Estimated by a model fitted to DFT

cubic LaMg(110)/perovskite PrScO$_{3}$(001) interface; estimated r2SCAN+rVV10 (remark: this method failed a lab check: work of separation); work of separation 1.74 J/m^2